Machine-learning estimates, not calculations

Q: What does ML-estimated HSE06 hybrid DFT give for a pair made of an interstitial Be atom and substitutional Ta on the Zr site ($\mathrm{Be_{i}}$–$\mathrm{Ta_{Zr}}$) in monoclinic zirconium dioxide (remark: shallow levels aren't counted)?
A: The transition level above valence band (-1/-2) is 5.13 eV.

Q: What does surrogate HSE06 hybrid DFT give for Fe on Hf's site next to interstitial Co in monoclinic HfO2 [P21/c] (remark: shallow levels aren't counted)?
A: The transition level above valence band (+2/+1) is 1.51 eV.

Task: estimate the ML-predicted HSE06 hybrid DFT result for a pair made of an interstitial Fe atom and a substitutional Be impurity ($\mathrm{Fe_{i}}$–$\mathrm{Be_{C}}$) in carbon [Fd$\bar{3}$m] (remark: shallow levels aren't counted).
Answer: transition level above valence band (0/-1) 2.88 eV

Q: What does estimated HSE06 hybrid DFT give for Cd on Zr's site next to interstitial O in HfZrO4 [Pc] (an ordered alloy) (remark: shallow levels aren't counted)?
A: The transition level above valence band (+2/0) is 0.85 eV.

Q: What does estimated HSE06 hybrid DFT give for a pair made of a Si interstitial and a substitutional Ag impurity ($\mathrm{Si_{i}}$–$\mathrm{Ag_{Si}}$) in diamond cubic silicon [Fd$\bar{3}$m] (remark: shallow levels aren't counted)?
A: The transition level above valence band (0/-1) is 1.04 eV.

Q: What does ML-predicted HSE06 hybrid DFT give for B on Si's site next to Mg on Si's site in 3C-SiC [F-43m] (remark: shallow levels aren't counted)?
A: The transition level above valence band (-1/-2) is 1.2 eV.

Q: What does ML-estimated HSE06 hybrid DFT give for Si on La's site next to Sr on La's site in rhombohedral LaAlO3 [R-3c] (remark: shallow levels aren't counted)?
A: The transition level above valence band (+2/+1) is 0.21 eV.

Q: What does estimated HSE06 hybrid DFT give for a pair made of substitutional Se on the O site and substitutional Be on the Si site ($\mathrm{Se_{O}}$–$\mathrm{Be_{Si}}$) in sinoite (disilicon dinitride oxide) (remark: shallow levels aren't counted)?
A: The transition level above valence band (0/-1) is 1.91 eV.